Estimates for ideal, clean interfaces

Compound & Theory & Remark & Work of separation [J m-2] \\
\hline
ZrSe$_{3}$(001) [P2$_{1}$/m] on a La$_{2}$Hf$_{2}$O$_{7}$(110) [Fd$\bar{3}$m] substrate & ML-estimated r2SCAN+rVV10 & - & 0.4 \\
Mo$_{3}$Ga(100) [Pm$\bar{3}$n] on a NbP(001) [I4$_{1}$md] substrate & ML-estimated r2SCAN+rVV10 & - & 5.2 \\
Co(10$\bar{1}$1) [P6$_{3}$/mmc] on a Pd(111) [Fm$\bar{3}$m] substrate & ML-estimated r2SCAN+rVV10 & - & 4 \\
Nb$_{3}$Au(111) [Pm$\bar{3}$n] on a MgBr$_{2}$(0001) [P$\bar{3}$m1] substrate & ML-estimated r2SCAN+rVV10 & this method failed a lab check: work of separation & 0.5 \\
Pm-3n Nb3Te(111) on P-3m1 SrMg2As2(0001) & ML-estimated r2SCAN+rVV10 & this method failed a lab check: work of separation & 2.3 \\
Pb(111) on LaB6(111) (calcium hexaboride structure) & ML-estimated r2SCAN+rVV10 & this method has passed no lab check, and failed one on pairs that react & 0.8 \\
PdSb$_{2}$(110) [Pa$\bar{3}$] on a CoSi$_{2}$(110) [Fm$\bar{3}$m] substrate & ML-estimated r2SCAN+rVV10 & - & 2.5 \\
Mo$_{2}$C(010) [Pbcn] on a NiAs(10$\bar{1}$0) [P6$_{3}$/mmc] substrate & ML-estimated r2SCAN+rVV10 & - & 2.9 \\
YPt$_{3}$(111) [Pm$\bar{3}$m] on a Ru$_{5}$Si$_{3}$(100) [Pbam] substrate & ML-estimated r2SCAN+rVV10 & - & 4 \\
MoS$_{2}$(0001) [P6$_{3}$/mmc] on a RbHoS$_{2}$(0001) [R$\bar{3}$m] substrate & ML-estimated r2SCAN+rVV10 & - & 0.2 \\
Pm-3m TmTl(110) on R-3m KPrO2(10-14) & ML-estimated r2SCAN+rVV10 & this method failed a lab check: work of separation & 0.9 \\
CoPt(101) [P4/mmm] on a PdCu$_{3}$(111) [Pm$\bar{3}$m] substrate & ML-estimated r2SCAN+rVV10 & - & 3.8 \\
LaCd(100) [Pm$\bar{3}$m] on a Li$_{3}$As(10$\bar{1}$0) [P6$_{3}$/mmc] substrate & ML-estimated r2SCAN+rVV10 & this method failed a lab check: work of separation & 1.1 \\
TlBr(100) [Pm$\bar{3}$m] on a CaF$_{2}$(110) [Fm$\bar{3}$m] substrate & ML-estimated r2SCAN+rVV10 & - & 0.3 \\
AlAs(110) [F$\bar{4}$3m] on an AgCl(110) [Fm$\bar{3}$m] substrate & ML-estimated r2SCAN+rVV10 & - & 1.3 \\
ThIr$_{5}$(0001) [P6/mmm] on an InTe(111) [Fm$\bar{3}$m] substrate & ML-estimated r2SCAN+rVV10 & - & 2.5 \\